Nd3Zn3Ge2SbO14 (space group P321), (10-10) face
functional: ML-r2SCAN
azimuthally averaged tensile surface stress: -0.64 N/m

Si2BAs (space group R3m), (11-20) face
functional: ML-r2SCAN+rVV10
azimuthally averaged tensile surface stress: 0.40 N/m

DyI3 (space group Cmcm), (001) face
functional: ML-r2SCAN+rVV10
azimuthally averaged tensile surface stress: 0.13 N/m

Li12Sb2Se3S2 (space group P-43m), (110) face
functional: ML-r2SCAN
azimuthally averaged tensile surface stress: 0.15 N/m

VIrGe (space group Pnma), (001) face
functional: ML-r2SCAN
azimuthally averaged tensile surface stress: 1.97 N/m

Sr3NiP2O9 (space group P-3m1), (0001) surface
functional: ML-r2SCAN+U
azimuthally averaged tensile surface stress: -0.91 N/m

YMgP (space group P6_3/mmc), (0001) face
functional: ML-r2SCAN
azimuthally averaged tensile surface stress: 1.09 N/m

Ba6PtPd2O12Cl2 (space group P-3m1), (10-10) face
functional: ML-r2SCAN
azimuthally averaged tensile surface stress: 0.46 N/m

Ca4Sb2O9 (space group P2_1/c), (10-3) face
functional: ML-r2SCAN
azimuthally averaged tensile surface stress: 0.74 N/m

WSiO4 (space group Cmmm), (010) face
functional: ML-r2SCAN
azimuthally averaged tensile surface stress: 1.25 N/m

Sc4Al2ZnNi9 (space group P-62m), (30-31) face
functional: ML-r2SCAN
azimuthally averaged tensile surface stress: 1.41 N/m

Ni3Y2O6 (space group I4/mmm), (001) surface
functional: ML-r2SCAN
azimuthally averaged tensile surface stress: 1.42 N/m

TmPdGa2 (space group Cmcm), (010) face
functional: ML-r2SCAN
azimuthally averaged tensile surface stress: 0.79 N/m

BaPtSn (space group Pnma), (001) face
functional: ML-r2SCAN
azimuthally averaged tensile surface stress: 0.91 N/m

MoF5 (space group C2/c), (100) face
functional: ML-r2SCAN+rVV10
azimuthally averaged tensile surface stress: -0.06 N/m

GdFe2Co2Sb14 (space group P-6m2), (0001) face
functional: ML-r2SCAN
azimuthally averaged tensile surface stress: 0.85 N/m

HfRuAuGa (space group F-43m), (100) surface
functional: ML-r2SCAN
azimuthally averaged tensile surface stress: 2.60 N/m

GdCuAg (space group P-62m), (10-11) surface
functional: ML-r2SCAN
azimuthally averaged tensile surface stress: 0.84 N/m

CsSmBePo3 (space group Cmcm), (010) surface
functional: ML-r2SCAN+rVV10
azimuthally averaged tensile surface stress: -0.10 N/m

Al2GeTe (space group I-42d), (001) surface
functional: ML-r2SCAN+rVV10
azimuthally averaged tensile surface stress: 0.19 N/m

CaAsO2Br (space group P2_1/m), (001) face
functional: ML-r2SCAN+U
azimuthally averaged tensile surface stress: 0.42 N/m

Ge5S2 (space group C2/c), (010) surface
functional: ML-r2SCAN
azimuthally averaged tensile surface stress: 0.24 N/m

DyZr3N2 (space group Pmma), (001) face
functional: ML-r2SCAN
azimuthally averaged tensile surface stress: 1.17 N/m

Ca5Se2 (space group P63/mmc), (10-11) surface
functional: ML-r2SCAN
azimuthally averaged tensile surface stress: 0.30 N/m